Neural-network predictions for known or invented materials

With ML-r2SCAN+rVV10, we obtain for glassy Si–Zr–O–N (20.3 at.% Si, 14.7 at.% Zr, 54.5 at.% O and 10.4 at.% N) (remark: a learned potential made the glass) a density ρ of 3.7 g cm⁻³. Calculations on amorphous Zr46N47P7 with ML-DFT-r2SCAN (remark: a learned potential made the glass) yield a density ρ of 5.9 g cm⁻³. Calculations on glassy Zn–Ge–Sn–O (21 at.% Zn, 12.9 at.% Ge, 6.5 at.% Sn and 59.7 at.% O) with ML-r2SCAN+rVV10 (remark: a learned potential made the glass) yield a density ρ of 5.4 g cm⁻³. Calculations on amorphous Sb23As12Te65 with ML-r2SCAN+rVV10 (remark: a learned potential made the glass) yield a density ρ of 5.8 g cm⁻³. Calculations on glassy AsSbSe (atomic ratio As:Sb:Se = 26:15:59) with ML-r2SCAN+rVV10 (remark: a learned potential made the glass) yield a density ρ of 4.7 g cm⁻³. With ML-r2SCAN+rVV10, we obtain for amorphous Hf49Nb39Ba12 oxide (remark: a learned potential made the glass) a density ρ of 6.7 g cm⁻³. Calculations on glassy Si–Ca–B–La–O–N (13.8 at.% Si, 12.9 at.% Ca, 8.9 at.% B, 8.9 at.% La, 32.2 at.% O and 23.3 at.% N) with ML-r2SCAN+rVV10 (remark: a learned potential made the glass) yield a density ρ of 3.7 g cm⁻³. Calculations on glassy WGeSi (atomic ratio W:Ge:Si = 56:17:27) with ML-r2SCAN+rVV10 (remark: a learned potential made the glass) yield a density ρ of 13.2 g cm⁻³. Calculations on glassy GaAsTe (atomic ratio Ga:As:Te = 27:25:48) with ML-r2SCAN+rVV10 (remark: a learned potential made the glass) yield a density ρ of 5.3 g cm⁻³. Calculations on glassy In–W–O (16.1 at.% In, 14.9 at.% W and 68.9 at.% O) with ML-r2SCAN+rVV10 (remark: a learned potential made the glass) yield a density ρ of 6.5 g cm⁻³. With ML-r2SCAN+rVV10, we obtain for glassy Ge–Si–Al–O (13.5 at.% Ge, 13.2 at.% Si, 8 at.% Al and 65.3 at.% O) (remark: a learned potential made the glass) a density ρ of 3.0 g cm⁻³. Calculations on glassy InSbSe (atomic ratio In:Sb:Se = 21:13:66) with ML-r2SCAN+rVV10 (remark: a learned potential made the glass) yield a density ρ of 5.3 g cm⁻³. With ML-r2SCAN+rVV10, we obtain for amorphous As47Ba9Sb10Y34 (remark: a learned potential made the glass) a density ρ of 5.4 g cm⁻³. With ML-r2SCAN+rVV10, we obtain for amorphous Ga91Sn4W3Sb2 oxide (remark: a learned potential made the glass) a density ρ of 5.4 g cm⁻³. Calculations on glassy AgSiSe (atomic ratio Ag:Si:Se = 21:29:50) with ML-r2SCAN+rVV10 (remark: a learned potential made the glass) yield a density ρ of 4.7 g cm⁻³. With ML-r2SCAN+rVV10, we obtain for glassy Mg–Zn–Y–O–N (27.5 at.% Mg, 16.6 at.% Zn, 7.8 at.% Y, 33.3 at.% O and 14.9 at.% N) (remark: a learned potential made the glass) a density ρ of 4.1 g cm⁻³. With ML-r2SCAN+rVV10, we obtain for glassy GeAsSeS (atomic ratio Ge:As:Se:S = 12:48:31:9) (remark: a learned potential made the glass) a density ρ of 4.3 g cm⁻³. Calculations on glassy Zn–Sn–In–Nb–O (14.1 at.% Zn, 9.5 at.% Sn, 7.6 at.% In, 6.9 at.% Nb and 61.8 at.% O) with ML-r2SCAN+rVV10 (remark: a learned potential made the glass) yield a density ρ of 6.1 g cm⁻³. Calculations on glassy Zn–Ga–W–O (14.6 at.% Zn, 13.4 at.% Ga, 9.3 at.% W and 62.7 at.% O) with ML-r2SCAN+rVV10 (remark: a learned potential made the glass) yield a density ρ of 5.7 g cm⁻³. With ML-r2SCAN+rVV10, we obtain for glassy AlGeSeS (atomic ratio Al:Ge:Se:S = 39:11:28:22) (remark: a learned potential made the glass) a density ρ of 3.4 g cm⁻³. With ML-r2SCAN+rVV10, we obtain for amorphous Mg55S45 oxide (remark: a learned potential made the glass) a density ρ of 3.0 g cm⁻³. With ML-r2SCAN+rVV10, we obtain for glassy Zn–In–Ga–O (22.2 at.% Zn, 19.1 at.% In, 3.1 at.% Ga and 55.6 at.% O) (remark: a learned potential made the glass) a density ρ of 6.2 g cm⁻³. With ML-r2SCAN+rVV10, we obtain for glassy Hf–Al–Mg–O (16.9 at.% Hf, 16.1 at.% Al, 4.5 at.% Mg and 62.5 at.% O) (remark: a learned potential made the glass) a density ρ of 6.6 g cm⁻³. With ML-r2SCAN+rVV10, we obtain for glassy GaTeSe (atomic ratio Ga:Te:Se = 8:14:78) (remark: a learned potential made the glass) a density ρ of 4.6 g cm⁻³. Calculations on glassy Si–La–Sr–O (18 at.% Si, 13.5 at.% La, 6 at.% Sr and 62.4 at.% O) with ML-r2SCAN+rVV10 (remark: a learned potential made the glass) yield a density ρ of 4.4 g cm⁻³. Calculations on melt-quenched amorphous FeCoHfB (atomic ratio Fe:Co:Hf:B = 45:20:8:27) with ML-DFT-r2SCAN (remark: a learned potential made the glass) yield a density ρ of 8.5 g cm⁻³. Calculations on glassy Y–Si–Zr–O (23.9 at.% Y, 10.4 at.% Si, 3 at.% Zr and 62.7 at.% O) with ML-r2SCAN+rVV10 (remark: a learned potential made the glass) yield a density ρ of 4.6 g cm⁻³. With ML-r2SCAN+rVV10, we obtain for amorphous Sn72Cr21Zn7 oxide (remark: a learned potential made the glass) a density ρ of 6.1 g cm⁻³. With ML-r2SCAN+rVV10, we obtain for glassy Al–In–Zn–O (18.2 at.% Al, 12.7 at.% In, 11.4 at.% Zn and 57.7 at.% O) (remark: a learned potential made the glass) a density ρ of 5.0 g cm⁻³. Calculations on glassy Sn–Ga–B–Zn–O (19.9 at.% Sn, 8.1 at.% Ga, 4.8 at.% B, 4.1 at.% Zn and 63.2 at.% O) with ML-r2SCAN+rVV10 (remark: a learned potential made the glass) yield a density ρ of 5.9 g cm⁻³. With ML-r2SCAN+rVV10, we obtain for glassy Ta–Ge–Bi–O (17 at.% Ta, 11.1 at.% Ge, 2.8 at.% Bi and 69 at.% O) (remark: a learned potential made the glass) a density ρ of 6.4 g cm⁻³. With ML-r2SCAN+rVV10, we obtain for glassy Si–Al–Zr–O–N (23.4 at.% Si, 9.8 at.% Al, 4.5 at.% Zr, 46.1 at.% O and 16.2 at.% N) (remark: a learned potential made the glass) a density ρ of 3.1 g cm⁻³.